Estimated by a model fitted to DFT

rhombohedral Pt3Te4 (0001)/face-centered cubic Au (100) was studied in surrogate r2SCAN+rVV10, where its interface separation energy equals 1.27 J/m². R-3m NaRhO2(0001) on Fm-3m Ar(111) was studied in surrogate r2SCAN+rVV10, where its interface separation energy equals 0.2 J/m². Within surrogate r2SCAN+rVV10, hexagonal WC (10-11)/hexagonal Zr (10-10) is found to have an interface separation energy of 4.65 J/m². tetragonal CoSn2 (100)/half-Heusler TmNiSb (110) was studied in surrogate r2SCAN+rVV10 (remark: this method failed a lab check: work of separation), where its interface separation energy equals 1.65 J/m². Within surrogate r2SCAN+rVV10, rhombohedral InF3 (10-14)/hexagonal ZnO (11-20) is found to have an interface separation energy of 1.31 J/m². Within surrogate r2SCAN+rVV10, hexagonal ZnO (10-10)/rhombohedral IrF3 (01-12) is found to have an interface separation energy of 1.41 J/m². Fd-3m YPt2(111) on Fm-3m HfO2(111) was studied in surrogate r2SCAN+rVV10 (remark: this method failed a lab check: work of separation), where its interface separation energy equals 1.58 J/m². Within surrogate r2SCAN+rVV10, cubic CoSi2 (110)/MAX-phase Ti2GaN (10-10) is found to have an interface separation energy of 2.16 J/m². Within surrogate r2SCAN+rVV10, cubic LaNi2 (110)/bct In (001) is found to have an interface separation energy of 2.3 J/m². Within surrogate r2SCAN+rVV10, face-centered cubic Ni (110)/rhombohedral NaErS2 (0001) (remark: this method failed a lab check: work of separation) is found to have an interface separation energy of 1.07 J/m². cubic InAs (110)/orthorhombic perovskite LaCrO3 (100) was studied in surrogate r2SCAN+rVV10, where its interface separation energy equals 1.01 J/m². cubic CoGa (110)/tetragonal CdAs2 (110) was studied in surrogate r2SCAN+rVV10 (remark: this method failed a lab check: work of separation), where its interface separation energy equals 1.11 J/m². Within surrogate r2SCAN+rVV10, hexagonal NiAs (10-10)/tetragonal SrS2 (001) (remark: this method failed a lab check: work of separation) is found to have an interface separation energy of 1.07 J/m². Pm-3m ZrIr3(110) on Pnnm Pd2B(110) was studied in surrogate r2SCAN+rVV10, where its interface separation energy equals 3.57 J/m². triclinic HfZrO4 (001) [baddeleyite (001)]/cubic Rb2TeCl6 (100) was studied in surrogate r2SCAN+rVV10, where its interface separation energy equals 0.38 J/m². R-3m Y2C(0001) on Cmcm TaB(010) was studied in surrogate r2SCAN+rVV10, where its interface separation energy equals 3.59 J/m². cubic Laves phase NdMg2 (111)/cubic Tl2PtCl6 (111) was studied in surrogate r2SCAN+rVV10 (remark: this method failed a lab check: work of separation), where its interface separation energy equals 2.22 J/m². Within surrogate r2SCAN+rVV10, tetragonal Hf3Si2 (100)/hexagonal AlB2 (0001) is found to have an interface separation energy of 3.79 J/m². Within surrogate r2SCAN+rVV10, 4H-CdBr2 (0001) [4H polytype]/cubic CaO (100) is found to have an interface separation energy of 0.31 J/m². Within surrogate r2SCAN+rVV10, cubic SrZrO3 (100)/cubic RuSi (100) is found to have an interface separation energy of 1.56 J/m². Within surrogate r2SCAN+rVV10, orthorhombic YAlO3 (110)/rhombohedral NiTiO3 (0001) is found to have an interface separation energy of 2.23 J/m². Within surrogate r2SCAN+rVV10, cubic Nb3Sn (100)/scheelite-type CaZnF4 (001) (remark: this method failed a lab check: work of separation) is found to have an interface separation energy of 1.38 J/m². P63/mmc Ti(0001) on P42/mnm FeGa3(111) was studied in surrogate r2SCAN+rVV10 (remark: this method failed a lab check: work of separation), where its interface separation energy equals 3.77 J/m². Within surrogate r2SCAN+rVV10, α-Ti3AlC2 (0001)/tetragonal TiSb2 (112) is found to have an interface separation energy of 3.38 J/m².